However they are worded, all statements below give machine-learned estimates of the named method's results, not calculations or measurements. Some random noise has been added.

Modelling the Br<sub>O</sub>-Pt<sub>i</sub> complex in α-quartz GeO<sub>2</sub> (P3<sub>1</sub>21) with ML-estimated HSE06 hybrid DFT, one finds that the binding energy of the complex (neutral pair from neutral constituents, energy released on pairing) is 1.5 eV.
ML-estimated HSE06 hybrid DFT pair binding strength (energy by which the neutral pair lies below its separate neutral constituents) for a defect pair in monolayer MoTe₂ with the yttrium-on-Te substitution next to a vacancy left by a missing Mo atom: about 3.0 eV.
Applied to one oxygen atom adsorbed on the sheet directly beside one ruthenium atom in place of a host W atom in monolayer WSe₂, ML-estimated HSE06 hybrid DFT gives the binding energy (neutral pair relative to its separate neutral parts, positive if bound) as 0.37 eV.
If you need the binding energy (positive if they attract) (between neutral defects) for O on Si's site next to interstitial Ti in diamond cubic Si (Fd-3m), ML-estimated HSE06 hybrid DFT gives about 2.4 eV.
When monolayer WSe₂ with one sulfur atom adsorbed on the sheet sitting right next to an extra hydrogen atom on the monolayer is treated with ML-estimated HSE06 hybrid DFT, the neutral-pair binding energy (positive when the pair is more stable than its separate neutral parts) is 1.3 eV.
Note on Be on Si's site next to Pd on Si's site in zinc-blende SiGe (F-43m, an ordered alloy): binding energy Eb for neutral pair from neutral constituents (> 0 is attractive) with ML-estimated HSE06 hybrid DFT is 0.5 eV.
The ML-estimated HSE06 hybrid DFT result for the stepwise interstitial binding energy of the vacancy-dopant cluster Ge3V in diamond cubic Si (Fd-3m) with the Sc_i defect attached (remark: all defects neutral) is about 3.1 eV.
Q: What is the ML-estimated r2SCAN meta-GGA bulk-to-interface transfer energy (dopant energy at the best interface site minus that in the semiconductor) for an interface between VSi₂ and Si(110) containing beryllium at a site normally held by Si (remark: an idealized interface)? A: -1.5 eV.
Checked the ML-estimated r2SCAN meta-GGA relaxed work of separation for the AgMg(110)/ZrO₂(111) (baddeleyite structure) junction incorporating a sheet density of 2.0e14 fluorine atoms per cm² (remark: not checked against measurements) and got 0.93 J/m^2.
ML-estimated HSE06 hybrid DFT interstitial trapping energy (energy before capture minus energy after, neutral charge states throughout) for nitrogen at an interstitial site held at a vacancy decorated with four Al on adjacent substitutional sites in α-Ge: 6.59 eV.
ML-estimated r2SCAN meta-GGA predicts the interfacial segregation energy for cobalt at an interstitial site at the junction of a-Sc₀.₉Al₀.₁O₁.₅ and Si(001) (remark: an idealized interface; a learned potential made the glass) to be about -0.29 eV.
The ML-estimated HSE06 hybrid DFT result for the binding energy of the complex (neutral defects, energy cost of separating the pair) of Ru_Ge-Cr_i in zincblende SiGe (ordered alloy) is 1.9 eV.
ML-estimated HSE06 hybrid DFT predicts the association energy for neutral pair from neutral constituents (positive if bound) for the complex formed by S-site O and S-site Si (OS–SiS) in zincblende ZnS to be about 0.2 eV.
